Estimated by a model fitted to DFT

Task: estimate the ML-estimated DFT-HSE06 result for an oxygen–chromium defect pair (O_P–Cr_i) in zinc blende GaP.
Answer: binding energy (positive if they attract) (between neutral defects) 1.22 eV

Task: estimate the ML-predicted DFT-HSE06 result for an arsenic–lithium defect pair (As_Ga–Li_i) in zinc blende AsGa [F-43m] (remark: shallow levels aren't counted).
Answer: transition level above valence band (+3/+2) 0.08 eV